Machine-learning estimates, not calculations

4H-carborundum (#186), Mg-B pair (Mg(C)–B(Si)) by ML-estimated HSE06 => pairing energy (B(Si)^- + Mg(C)^- -> (B(Si)–Mg(C))^2-, isolated defects minus complex) 0.78 eV